Machine-learning estimates, not calculations

Calculations on the In-on-Al substitution immediately neighbouring In substituting for Al in sapphire (Al2O3) with ML-estimated HSE06 yield a complex binding energy for total charge +1 of 0.12 eV.
With ML-predicted HSE06, we obtain for a N atom occupying a Ga site beside substitutional Cd on the Ga sublattice in α-GaN a binding energy of the complex formed via Cd_Ga(-1) + N_Ga(0) → Cd_Ga–N_Ga(-1) of 0.5 eV.
With estimated HSE06, we obtain for a complex of C on the Se site and Mo on the W site in 2H-WSe2 (P63/mmc) a complex binding energy, C_Se(-1) + Mo_W(0) → C_Se–Mo_W(-1) of -0.07 eV.
Calculations on the nearest-neighbour configuration of a single Mg atom replacing Ga and a single La atom replacing Ga in zinc-blende GaP (F-43m) with ML-predicted HSE06 yield a pair binding energy for a Fermi level at the valence band's top of 0.02 eV.
With ML-HSE06, we obtain for the first-neighbour pair formed by Mo on the Ge sublattice and P at a site normally held by Ge in quartz-type GeO2 a binding energy (attraction positive) for Mo_Ge(+2) + P_Ge(+1) → Mo_Ge–P_Ge(+3) of -1.07 eV.
With surrogate HSE06, we obtain for a Hf atom occupying a Ti site next to La at a Ti site in anatase TiO2 a binding energy (positive if they attract) (Hf_Ti(0) + La_Ti(+1) → Hf_Ti–La_Ti(+1)) of -0.02 eV.
With ML-predicted HSE06, we obtain for Ti substituting for Hf paired with W replacing a Si atom in HfSiO4 (I41/amd) a neutral-state association energy of 1.22 eV.
Calculations on substitutional strontium on the zirconium sublattice next to interstitial cobalt in monoclinic ZrO2 (P21/c) with ML-HSE06 yield a binding energy of the complex formed via Sr_Zr(-2) + Co_i(0) → Sr_Zr–Co_i(-2) of 0.37 eV.